Estimates, from a fitted model

Columns: ML-estimated forbidden gap [eV]; ML-estimated hardness [GPa]; ML-estimated thermal conductivity k [W/(m K)]
MnO2(SN)2, 2.7 2.33 3.03
NiCu2MoO6 (Fm-3m), 2.0 6.3 2.25
Y₂Se₂.₉S₀.₁, 2.1 2.93 1.53
Cs₃MoCl₀.₉₆N₀.₀₄O₄, 4.2 1.33 0.79
Se₃Tl, 1.2 0.57 0.59
AlCa₂CoO₅, 2.2 7.4 3.97
Sc₀.₂Ga₀.₈N, 3.6 14.1 15.4
Ba2Si0.6Ge0.4Te2Se2, 1.6 2.07 0.64
Cd₀.₉Cu₀.₁O, 2.2 4.23 4.26
Rb₂Sb₂Se₉Sm₂, 1.4 1.46 0.69
HgHo₂Na₆Te₇, 1.6 1.15 0.57
Ag₃K₂NbS₅, 2.2 1.27 0.456
Cu₂ZnSn₀.₄₅Si₀.₅₅S₄, 2.1 3.70 1.98
Sr0.8Sn0.2Se0.4Te0.6, 1.6 2.02 0.73
Li₀.₉₅Zn₀.₀₅Ge₁.₉₇Ga₀.₀₃N₃, 3.8 13.5 18.4
K₂.₈Rb₀.₂AuO, 1.7 1.24 0.92
Dy₂Hf₃K₂O₁₀, 5.3 8.6 2.81
MnH3SeO3 (Pnma), 3.8 1.54 1.53
Cd₀.₉₉Zn₀.₀₁O, 2.4 3.92 6.6
La₀.₉₉Ce₀.₀₁I₃, 3.3 0.81 0.69
Ga0.15Al0.85As (F-43m), 2.2 6.0 21.0
NiS₄W, 0.8 4.60 5.9
Ba₂Hf₂O₉Y₂, 5.2 8.7 2.89
Ho₀.₂₅Yb₀.₇₅V₂BiO₈, 2.7 5.7 2.09